Ge/Al0.9375Ga0.0625As0.5P0.5 interface grown on GaAs(001); ML-HSE06 + spin-orbit coupling (remark: this method failed a lab check); conduction band lineup (Al0.9375Ga0.0625As0.5P0.5 measured from Ge) -0.21 eV
Si1−xGex (x = 0.78125)/Al0.5625Ga0.4375As0.4375P0.5625 interface grown on Si0.25Ge0.75(001); ML-HSE06 + spin-orbit coupling (remark: this method failed a lab check); conduction band lineup (Al0.5625Ga0.4375As0.4375P0.5625 measured from Si0.21875Ge0.78125) -0.11 eV
InxGa1−xAs (x = 0.3125)/Al0.375Ga0.625As0.75Sb0.25 interface grown on GaAs(001); ML-HSE06 + spin-orbit coupling (remark: this method failed a lab check); conduction band lineup (Al0.375Ga0.625As0.75Sb0.25 measured from In0.3125Ga0.6875As) 0.64 eV
In0.3125Ga0.6875As0.125Sb0.875/In0.3125Al0.1875Ga0.5As0.4375Sb0.5625 on GaSb(001); ML-HSE06 + spin-orbit coupling (remark: this method failed a lab check); conduction band lineup (In0.3125Al0.1875Ga0.5As0.4375Sb0.5625 measured from In0.3125Ga0.6875As0.125Sb0.875) -0.02 eV
AlxGa1−xN (x = 0.6875)/InxAl1−xN (x = 0.25) interface grown on YN(0001); ML-HSE06 + spin-orbit coupling (remark: this method failed a lab check); conduction band lineup (In0.25Al0.75N measured from Al0.6875Ga0.3125N) -0.59 eV
In0.0625Ga0.9375As0.875Sb0.125/GaAs interface grown on GaAs(110); ML-HSE06 + spin-orbit coupling (remark: this method failed a lab check); conduction band lineup (GaAs measured from In0.0625Ga0.9375As0.875Sb0.125) 0.05 eV
InxGa1−xP (x = 0.1875)/GaAs1−xPx (x = 0.1875) interface grown on In0.125Al0.875As(001); ML-HSE06 + spin-orbit coupling (remark: this method failed a lab check); conduction band lineup (GaAs0.8125P0.1875 measured from In0.1875Ga0.8125P) -0.12 eV
Ge/Al0.6875Ga0.3125As0.3125Sb0.6875 interface grown on MgS0.5Te0.5(110); ML-HSE06 + spin-orbit coupling (remark: this method failed a lab check); conduction band lineup (Al0.6875Ga0.3125As0.3125Sb0.6875 measured from Ge) 1.16 eV
In0.5Al0.5As0.0625P0.9375/Ge interface grown on AlAs(001); ML-HSE06 + spin-orbit coupling (remark: this method failed a lab check); conduction band lineup (Ge measured from In0.5Al0.5As0.0625P0.9375) -0.16 eV
InxAl1−xP (x = 0.8125)/InxAl1−xAs (x = 0.3125) interface grown on In0.625Al0.375As(001); ML-HSE06 + spin-orbit coupling (remark: this method failed a lab check); conduction band lineup (In0.3125Al0.6875As measured from In0.8125Al0.1875P) 0.24 eV
In0.3125Ga0.6875As0.5625Sb0.4375/Al0.1875Ga0.8125As0.875P0.125 interface grown on InP(001); ML-HSE06 + spin-orbit coupling (remark: this method failed a lab check); conduction band lineup (Al0.1875Ga0.8125As0.875P0.125 measured from In0.3125Ga0.6875As0.5625Sb0.4375) 0.14 eV
InAs0.375P0.625/In0.6875Ga0.3125As0.5625P0.4375 on AlAs(001); ML-HSE06 + spin-orbit coupling (remark: this method failed a lab check); conduction band lineup (In0.6875Ga0.3125As0.5625P0.4375 measured from InAs0.375P0.625) 0.02 eV